These calculated values have been blurred a little, so none is exact.

Q: What is the approximate r2SCAN+rVV10 with HSE06 band edges conduction offset (film less substrate) for Cu2ZnGeTe4 (100)/SrF2 (110)? A: about -5.00 eV.
Estimated conduction offset (film less substrate) for MgAl2O4 (110)/orthorhombic SrZrO3 (001) (approximate r2SCAN+rVV10 with HSE06 band edges): 1.83 eV.
Turning to SiC (110) [F-43m]/Sb2Te3 (0001), the approximate r2SCAN+rVV10 with HSE06 band edges conduction offset (film less substrate) amounts to 0.81 eV.
Estimated conduction offset (film less substrate) for ferroelectric orthorhombic HfO2 (110)/rhombohedral BaTiO3 (11-20) (approximate r2SCAN+rVV10 with HSE06 band edges): 1.77 eV.
For BaSe (100)/AgSbF6 (100), we find the approximate r2SCAN+rVV10 with HSE06 band edges conduction offset (film less substrate) to be about 2.1 eV.
For C2/c MgGeO3(110) on R-3m RbLaSe2(0001), the conduction offset (film less substrate) at the approximate r2SCAN+rVV10 with HSE06 band edges level of theory is -2.0 eV.
For Hf2N2S (0001)/BP (110), approximate r2SCAN+rVV10 with HSE06 band edges gives the conduction offset (film less substrate) as about -1.38 eV.
[approximate r2SCAN+rVV10 with HSE06 band edges] The conduction offset (film less substrate) for GaP (110)/GaSb (110) is about 1.15 eV.
Density functional theory with approximate r2SCAN+rVV10 with HSE06 band edges puts the conduction offset (film less substrate) for Te (10-10)/c-BN (100) at about -1.0 eV.
Estimated conduction offset (film less substrate) for Pmmm KAuO2(010) on Cmcm BaPdS2(110) (approximate r2SCAN+rVV10 with HSE06 band edges): 0.65 eV.
Estimated conduction offset (film less substrate) for F-43m InP(100) on I4/mmm Sr3Ti2O7(001) (approximate r2SCAN+rVV10 with HSE06 band edges): about 0.10 eV.
At the approximate r2SCAN+rVV10 with HSE06 band edges level, the conduction offset (film less substrate) for cubic C (111)/Bi2Te3 (0001) is 3.71 eV.
In the approximate r2SCAN+rVV10 with HSE06 band edges description of F-43m CdS(111)A on R-3c Fe2O3(0001), the conduction offset (film less substrate) is about -1.48 eV.
In this work, the conduction offset (film less substrate) for Zr3GeO8 (001)/ferroelectric orthorhombic ZrO2 (100) at the approximate r2SCAN+rVV10 with HSE06 band edges level is -0.68 eV.
Using approximate r2SCAN+rVV10 with HSE06 band edges, we find that the conduction offset (film less substrate) for P63cm YInO3(10-10) on C2/c Lu2SiO5(10-1) is about -3.04 eV.
When Bi2In4S9 (101)/In6S7 (101) is treated with approximate r2SCAN+rVV10 with HSE06 band edges, the conduction offset (film less substrate) is 0.58 eV.
[approximate r2SCAN+rVV10 with HSE06 band edges] The conduction offset (film less substrate) for P63/mmc BaAgP(0001) on I4/mmm Bi2O2Te(103) is about 1.43 eV.
Modelling monoclinic Al2O3 (100)/SiGe (110) with approximate r2SCAN+rVV10 with HSE06 band edges, one finds that the conduction offset (film less substrate) is 2.38 eV.
